Estimates, from a fitted model

Columns: ML-estimated volume per atom [Å³]; ML-estimated Debye temperature [K]; ML-estimated thermal conductivity k [W/(m K)]; ML-estimated enthalpy of formation [eV/atom]; ML-estimated compression modulus [GPa]
Sr2PdO2Cl1.8Br0.2: 18.64 300 2.45 -2.35 67
GaTePd: 21.5 210 10.4 -0.53 61
LuK3Mn4O12: 12.27 460 2.64 -2.22 111
TbNi4P2: 13.10 430 11.9 -0.86 168
Tb1.6Pr0.4GeB2O8: 11.10 530 3.03 -3.09 166
As2C6Cl2CoH4: 15.28 220 2.38 0.01 14.3
K3Fe2(PO4)2F3: 14.09 410 3.06 -2.50 55
K4MgMo3O12: 16.80 300 1.78 -2.29 33.3
H14CdC4Br4N2 (P-1, triclinic): 12.76 200 1.04 -0.32 11.6
CsVW2O8: 17.24 260 2.20 -2.36 40.4
Mn7N3: 10.50 480 9.2 -0.36 143
Sr3Er4O9: 15.38 380 2.09 -3.62 119
Ba3W2S9: 26.1 190 1.01 -1.40 28.7
GdO11Pb6Si2: 16.44 240 0.98 -2.07 57
CdC4N8H6: 11.02 280 1.98 0.04 17.8
K3LaHgCl8: 29.5 170 0.457 -2.07 20.4
Ag2RbYF6: 16.47 240 0.79 -2.79 49.6
KInO2: 14.34 420 5.9 -1.87 98
Fe2CuB8O16 (P21/c): 8.55 810 9.3 -2.39 186
Ti2Ge: 16.18 480 19.0 -0.65 134
Ca3Mn1.03Ni0.97Te6: 28.3 190 0.85 -1.07 40.4
Cs2Sr2S3O12: 16.77 260 1.06 -2.32 31.2
Mg6S5Se: 18.16 490 3.65 -1.71 72
K2PdLi2Cl2O4: 17.59 260 1.56 -1.47 27.5